Machine-learning estimates, not calculations

- cubic Y2O3 [Ia-3], complex of substitutional Cl on the O sublattice and substitutional Mg on the Y sublattice: ML-HSE06 Fermi-level-dependent binding energy at the conduction band's bottom 0.57 eV
- zinc-blende CdTe [F-43m], As on Te's site next to I on Te's site: ML-estimated HSE06 binding energy of the pair in charge state 0 0.37 eV
- wurtzite AlN [P63mc], extra, interstitial Mn atom beside a Fe_Al substitution: ML-estimated HSE06 binding energy (positive if they attract) (Fe_Al(0) + Mn_i(+2) → Fe_Al–Mn_i(+2)) 0.61 eV
- HfSiO4 [I41/amd], Ga on the Hf sublattice immediately neighbouring an empty Hf lattice site: estimated HSE06 binding energy (positive if they attract) (Fermi level at the conduction band's bottom) -2.31 eV
- zinc-blende AlAs, Ba on Al's site next to Ti on Al's site: ML-HSE06 energy released by the reaction Ba_Al(-1) + Ti_Al(0) → Ba_Al–Ti_Al(-1) 0.18 eV
- diamond cubic Si [Fd-3m], Cl_i-O_i pair: ML-HSE06 charge-conserving binding energy for Cl_i(+1) + O_i(0) → Cl_i–O_i(+1) 0.72 eV
- zinc-blende GaAs [F-43m], complex of a gallium atom occupying an arsenic site and interstitial chlorine: surrogate HSE06 defect-pair binding energy for Ga_As(0) + Cl_i(+1) → Ga_As–Cl_i(+1) 1.14 eV
- 4H-SiC, extra, interstitial oxygen atom beside substitutional zinc on the carbon sublattice: ML-estimated HSE06 binding energy for all-neutral constituents 1.6 eV